1. Ga2 La1 (P6/mmm, hexagonal): ML-r²SCAN Drude plasma energy ħΩ_p 3.87 eV
2. SrxCa1−xSnO3 (x = 0.5)/KTaxNb1−xO3 (x = 0.75) heterojunction on PrScO3(001): an ML model of a dielectric-dependent hybrid+SOC (remark: this method failed a lab check) Ec(KTa0.75Nb0.25O3) - Ec(Sr0.5Ca0.5SnO3) -0.51 eV
3. Cd8 Cl48 Ir8 K7 Tl1 (I4/mmm, tetragonal): ML-r2SCAN+rVV10 bulk modulus K 24.8 GPa
4. amorphous Pb49Ta46Mo5 oxide: ML-r²SCAN (remark: a learned potential made the glass) low-frequency dielectric constant 21.3